Surrogate-model predictions

ML-predicted HSE06 predicts that a carbon interstitial adjacent to a vanadium interstitial in monoclinic HfO2 (remark: shallow levels aren't counted) has a triple donor level (2+/3+) above Ev of 2.41 eV.